Surrogate-model predictions

## cubic V3Ge(111) grown on hexagonal CdBr2(0001) [4H polytype]
estimated r2SCAN+rVV10 results
remark: this method failed a lab check: work of separation
interface separation energy: 0.89 J/m^2

## Sn(100) deposited on MoN(10−11)
estimated r2SCAN+rVV10 results
remark: this method has passed no lab check, and failed one on pairs that react
work of interfacial separation per unit area: 1.95 J/m^2

## rhombohedral MgCN2(01-12) grown on orthorhombic Si2N2O(110)
estimated r2SCAN+rVV10 results
interface separation energy: 1.34 J/m^2

## rhombohedral HgIn(10-14) grown on orthorhombic RuB2(100)
estimated r2SCAN+rVV10 results
interface separation energy: 1.85 J/m^2

## cubic YNi2(111) grown on hexagonal NiAs(10-10)
estimated r2SCAN+rVV10 results
interface separation energy: 3.31 J/m^2

## cubic Ir(100) grown on tetragonal Bi2O2Te(112)
estimated r2SCAN+rVV10 results
remark: this method failed a lab check: work of separation
interface separation energy: 2.47 J/m^2

## orthorhombic YSi(001) grown on hexagonal Sr(10-11)
estimated r2SCAN+rVV10 results
interface separation energy: 1.26 J/m^2

## tetragonal ZrS(001) grown on hexagonal Zr5Si3(10-10)
estimated r2SCAN+rVV10 results
interface separation energy: 2.24 J/m^2

## trigonal Sc2C(0001) grown on monoclinic MgWO4(110)
estimated r2SCAN+rVV10 results
remark: this method failed a lab check: work of separation
interface separation energy: 2.75 J/m^2

## tetragonal Mo5Si3(100) grown on tetragonal HfO2(001)
estimated r2SCAN+rVV10 results
remark: this method failed a lab check: work of separation
interface separation energy: 1.58 J/m^2

## Ce(001) deposited on V-terminated V3Si(001)
estimated r2SCAN+rVV10 results
remark: this method has passed no lab check, and failed one on pairs that react
work of interfacial separation per unit area: 3.09 J/m^2

## Fm-3m HgPo(100) on P3121 Te(10-10)
estimated r2SCAN+rVV10 results
remark: this method failed a lab check: work of separation
interface separation energy: 0.35 J/m^2

## hexagonal Ru7B3(10-10) grown on cubic Ag(100)
estimated r2SCAN+rVV10 results
interface separation energy: 2.85 J/m^2

## orthorhombic CaH2(100) grown on tetragonal PtS(101)
estimated r2SCAN+rVV10 results
interface separation energy: 1.9 J/m^2

## orthorhombic BaPd(010) grown on hexagonal Mo2GaC(10-10)
estimated r2SCAN+rVV10 results
interface separation energy: 1.18 J/m^2

## tetragonal CuAu(110) grown on hexagonal ThNi2(10-11)
estimated r2SCAN+rVV10 results
interface separation energy: 3.1 J/m^2